## Mo2RhAgO8 (P-1, No. 2)
ML-r2SCAN meta-GGA results
effective hole mass: 3.5 m_e

## BiPb3Te4 (Pm-3m, No. 221)
ML-r2SCAN meta-GGA results
estimated band gap: 0.00 eV

## Fm-3m TiN(100) on F-43m GaAs(110)
ML-r2SCAN+rVV10 with HSE06 band edges results
remark: this method failed a lab check
n-type Schottky barrier: 0.79 eV

## crystalline Cr3V on amorphous HfO2
ML-r2SCAN meta-GGA results
remark: a learned potential made the glass; this method failed a lab check
effective work function of the metal on the dielectric: 3.93 eV

## C49-type ZrSi2(111)–Mg(0001) interface
ML-r2SCAN+rVV10 results
remark: this method failed a lab check
work of interfacial separation per unit area: 1.52 J/m^2

## a-SiO1.22N0.52/GaAs
ML-r2SCAN with hybrid band edges results
remark: a learned potential made the glass; this method failed a lab check
CBO (Si1O1.22N0.52 relative to GaAs): 3.32 eV

## K6Si2O7 (P2_1/c, No. 14), N(O) defect
ML-r2SCAN with HSE06 band edges results
remark: further charges may be stable
(0/1-) CTL above the VBM: 2.78 eV

## ordered InGe0.5Si0.5 (I-42d, No. 122)
ML-r2SCAN meta-GGA results
static ε_r: 18.2

## SiGe (Ge content 65.625%)–InAlP (In content 37.5%) heterointerface, coherently strained to (001)-oriented Si
ML-HSE06+SOC results
remark: this method failed a lab check
CBO (In0.375Al0.625P relative to Si0.34375Ge0.65625): -0.07 eV

## TiO2(101) [P4_2/mnm]/oP10-CrB4(100) interface
ML-r2SCAN+rVV10 results
remark: this method failed a lab check
interface separation energy: 2.89 J/m^2

## a-GaGeSbSe (atomic ratio Ga:Ge:Sb:Se = 8:11:17:64)
an ML model of a learned potential results
mass density: 4.68 g/cm3

## Hf2Sc3B4N3 (P2/m, No. 10)
ML-DFT (PBEsol) results
bulk resistivity at room temperature: 16.1 μΩ-cm